Surrogate-model predictions

Formula	Space group	Case	Functional	Result
ZrO2	-	Pt on interstitial sites in charge state +1, monoclinic	ML-estimated r2SCAN	energy barrier for diffusion (excluding formation) 2.89 eV
BeO	P63mc	P migration by the vacancy mechanism, wurtzite, on O's site, paired with a vacancy of O, charge +3	ML-predicted HSE06	migration energy 2.78 eV
GaP	F-43m	migration of interstitial Si, zinc-blende, charge +2	ML-predicted HSE06	energy barrier for diffusion (excluding formation) 1.27 eV
In0.5Ga0.5As, with In and Ga in alternate (001) planes (the real alloy is mostly random)	-	Ti on interstitial sites carrying total charge +1	estimated r2SCAN	migration enthalpy 0.94 eV
AlAs	F-43m	O migration by the vacancy mechanism, zinc-blende, on As's site, paired with a vacancy of As, charge +2	surrogate r2SCAN	energy barrier for diffusion (excluding formation) 2.46 eV
BAs	F-43m	Pd interstitial, q = +1, zinc-blende	ML-r2SCAN	diffusion barrier 0.99 eV
α-quartz SiO2	-	C_O bound to a nearest-neighbour O vacancy [+2]	ML-estimated r2SCAN	migration energy 3.73 eV
GeO2	P3121	migration of interstitial nitrogen, α-quartz, charge -3	ML-r2SCAN	migration barrier 1.65 eV
HfO2	-	Fe_i [+2], monoclinic	surrogate HSE06	migration energy 3.38 eV
4H-SiC	-	Ta substituting Si and migrating via a Si vacancy with charge -2	ML-predicted r2SCAN	migration energy 3.36 eV
wurtzite AlN	-	Ti in interstitial configuration, q = +1	estimated r2SCAN	kinetic barrier to long-range diffusion 2.17 eV
ZnSe	F-43m	vacancy-assisted F on Se sites (with V_Se) in the +1 charge state, zinc-blende	ML-r2SCAN	migration barrier 2.24 eV